Surrogate-model predictions for known or invented materials (not calculations):

Task: estimate the ML-DFT-r2SCAN result for TlNiS2 in R-3m.
Answer: reflection dip wavelength λ<sub>dip</sub> 552 nm

Task: estimate the ML-r²SCAN+rVV10 result for La<sub>2</sub>SeI<sub>2</sub> in R-3m.
Answer: reflection dip wavelength λ<sub>dip</sub> 482 nm

Q: What does ML-DFT-r2SCAN give for Yb3P in Pm-3m?
A: The reflection dip wavelength λ<sub>dip</sub> is 627 nm.

Q: What does ML-r²SCAN+rVV10 give for Bi<sub>2</sub>Ba<sub>4</sub>Sb in I-42d?
A: The reflection dip wavelength λ<sub>dip</sub> is 572 nm.

Q: What does ML-DFT-r2SCAN give for V<sub>3</sub>Ti<sub>3</sub>Sb<sub>2</sub> in Pmm2?
A: The reflection dip wavelength λ<sub>dip</sub> is 451 nm.

Q: What does ML-r²SCAN+rVV10 give for Cr<sub>3</sub>LaTe<sub>4</sub> in R-3m?
A: The reflection dip wavelength λ<sub>dip</sub> is 589 nm.

Task: estimate the ML-DFT-r2SCAN result for ordered Ba<sub>0.5</sub>Ca<sub>0.5</sub>Sn<sub>2</sub> in F-43m.
Answer: reflection dip wavelength λ<sub>dip</sub> 436 nm

Task: estimate the ML-DFT-r2SCAN result for ZnIr<sub>2</sub>Ho<sub>2</sub> in Immm.
Answer: reflection dip wavelength λ<sub>dip</sub> 489 nm